Approximate values: calculated results with some random noise added.

For Ti in Ta at 900 K, the approximate DFT-r2SCAN segregation energy at the most favorable site is -0.12 eV.
According to approximate DFT-r2SCAN, the segregation energy at the most favorable site for K in the Rh matrix (T = 900 K) equals about -2.31 eV.
Property: segregation energy at the most favorable site; system: W in Ta at 500 K; approximate DFT-r2SCAN value: about -0.3 eV.
Using approximate DFT-r2SCAN, we find that the segregation energy at the most favorable site for As in the Ti matrix (T = 900 K) is -0.5 eV.
The segregation energy at the most favorable site obtained with approximate DFT-r2SCAN for Ru in the Mo matrix (T = 650 K) is about -1.54 eV.
The short answer is that the approximate DFT-r2SCAN segregation energy at the most favorable site for Hg in the Ru matrix (T = 600 K) is about -1.75 eV.
Result for Au in the Ti matrix (T = 850 K), approximate DFT-r2SCAN level, segregation energy at the most favorable site: about -0.44 eV.
What does approximate DFT-r2SCAN give for the segregation energy at the most favorable site of Cd in an hcp Co matrix (T = 400 K)? about -0.42 eV.
